{"compound": "amorphous SiO2/HfO2 interface with 10.9×10¹⁴ cations per cm² (50% Ac, 50% Nb) added as an oxide layer", "method": "ML-DFT (r2SCAN)", "remark": "a learned potential made the glass; this method failed a lab check; the HfO2 is largely crystalline", "threshold shift [V]": -0.39}
{"compound": "CuCrS2", "space_group": "P21/m", "system": "Cu migration by the vacancy mechanism, charge: 1, path: the easiest", "method": "ML-r2SCAN on a learned potential's paths", "migration barrier [eV]": 0.6}
{"compound": "AlSe (aluminium monoselenide)", "space_group": "P63/mmc", "system": "As_Se center", "method": "ML-r2SCAN+rVV10 with HSE06 band edges", "remark": "further charges may be stable", "transition level above valence band (+1/0) [eV]": 0.1}
{"compound": "Ba2Cu5Si4", "space_group": "C2/m", "method": "ML-DFT (r2SCAN)", "predicted band gap [eV]": 0.0}
{"compound": "CuSe2 on Si(001)", "method": "ML-r2SCAN with HSE06 band edges", "remark": "this method failed a lab check", "electron barrier [eV]": 0.3}
{"compound": "ordered Mg0.5Zn0.5Se0.5S0.5", "space_group": "R3m", "system": "Al_Mg center", "method": "ML-DD-RSH-CAM", "remark": "further charges may be stable", "transition level above valence band (+1/0) [eV]": 3.8}
{"compound": "a-Co–Si–P (49 at.% Co, 15 at.% Si and 36 at.% P)", "method": "ML-DFT (r2SCAN)", "remark": "a learned potential made the glass", "formation energy [eV/atom]": -0.3}
{"compound": "In0.3125Al0.4375Ga0.25N/Ga0.0625Al0.9375N heterostructure, pseudomorphic on GaN(0001)", "method": "ML-HSE06 + spin-orbit coupling", "remark": "this method failed a lab check", "electron barrier from the first layer into the second [eV]": 1.6}
{"compound": "Ag(111) (Fm-3m)/Zr2N2S(0001) (P63/mmc) interface", "method": "ML-r2SCAN+rVV10", "remark": "this method failed a lab check", "work of separation [J/m²]": 1.0}
{"compound": "Nb6Ru3PtN2", "space_group": "C2", "method": "ML-DFT (r2SCAN)", "bulk modulus [GPa]": 262}
{"compound": "RbPtSi", "space_group": "Cmce", "method": "ML-DFT (r2SCAN)", "resistivity at 300 K [μΩ cm]": 37}
{"compound": "ordered Al0.5Ga0.5As0.5Sb0.5", "space_group": "R3m", "method": "ML-r2SCAN and r2SCAN+rVV10", "electronic permittivity": 12}
{"compound": "CaZnGe2O6", "space_group": "C2/c", "system": "O vacancy, in the growth that favours it most", "method": "ML-r2SCAN with HSE06 band edges", "remark": "further charges may be stable", "formation energy with Fermi level in mid gap [eV]": 0.5}
{"compound": "LiScCuAl", "space_group": "F-43m", "method": "ML-DFT (r2SCAN)", "remark": "without LO-TO splitting", "top optical phonon [cm⁻¹]": 393}
{"compound": "Cu alloyed with Rh (T = 450 K)", "method": "ML-DFT (r2SCAN)", "free energy of segregation to grain boundaries [eV]": -0.1}
{"compound": "Ti(10-10) (P63/mmc)/Y2Ti2O7(100) (Fd-3m)", "method": "ML-r2SCAN+rVV10 with HSE06 band edges", "remark": "this method failed a lab check", "electron barrier [eV]": 0.4}
{"compound": "Cl2O3 (dichlorine trioxide)", "space_group": "C2/c", "method": "ML-HSE06+D3", "predicted band gap [eV]": 3.4}
{"compound": "Sr2CaZnO4", "space_group": "Pmmn", "method": "ML-G0W0 with spin-orbit coupling", "predicted band gap [eV]": 4.6}
{"compound": "Pt6NiAl5", "space_group": "Immm", "method": "ML-DFT (r2SCAN)", "energy of formation [eV per atom]": -1.0}
{"compound": "Ni2B/c-BN(110) contact", "method": "ML-DFT (r2SCAN)", "interface energy [J/m²]": 4.1}
{"compound": "Cs2BeSiSe4(110) slab", "space_group": "I-42m", "method": "ML-DFT (r2SCAN)", "ionization potential [eV]": 3.2}
{"compound": "YRuSi", "space_group": "P4/nmm", "system": "neutral Vac_Si center, Si-rich growth conditions", "method": "ML-DFT (r2SCAN)", "defect formation energy [eV]": 4.1}
{"compound": "Re2P/β-Ga2O3(100) contact", "method": "ML-r2SCAN with HSE06 band edges", "remark": "this method failed a lab check", "electron barrier [eV]": 1.0}
{"compound": "Y12IrPb4", "space_group": "Im-3m", "method": "ML-DFT (r2SCAN)", "predicted band gap [eV]": 0.0}